Machine-learning estimates (not calculations)

According to ML-r²SCAN with HSE06 band edges, Ti3Rh5 deposited on BeTe (001) (remark: this method failed a lab check) has a ΦBn of 2.1 eV.